Estimated by a model fitted to DFT

At the ML-r2SCAN+rVV10 level, Fm-3m Ag(111) on Pm-3m Ni3Ge(110) shows a work of separation per unit area of 3.03 J m-2. According to ML-r2SCAN+rVV10, MAX-phase Ti₂GaN (0001)/rhombohedral CdCl₂ (0001) (remark: this method failed a lab check: work of separation) has a work of separation per unit area of 1.89 J m-2. According to ML-r2SCAN+rVV10, hexagonal Ru₂B₃ (101̄0)/delafossite PtCoO₂ (011̄2) has a work of separation per unit area of 3.53 J m-2. According to ML-r2SCAN+rVV10, orthorhombic ZrTe₅ (010)/tetragonal CuAu (110) has a work of separation per unit area of 0.86 J m-2. According to ML-r2SCAN+rVV10, hexagonal InGaO₃ (101̄2)/orthorhombic RuSb₂ (101) has a work of separation per unit area of 1.42 J m-2. At the ML-r2SCAN+rVV10 level, tetragonal Ba₂CaWO₆ (001)/loellingite FeAs₂ (101) shows a work of separation per unit area of 1.23 J m-2. At the ML-r2SCAN+rVV10 level, hexagonal NbAu₂ (101̄0)/apatite Ca₅P₃O₁₂F (0001) (remark: this method failed a lab check: work of separation) shows a work of separation per unit area of 1.23 J m-2. At the ML-r2SCAN+rVV10 level, orthorhombic Ti₃B₄ (001)/orthorhombic perovskite BaTiO₃ (010) (remark: this method failed a lab check: work of separation) shows a work of separation per unit area of 1.93 J m-2.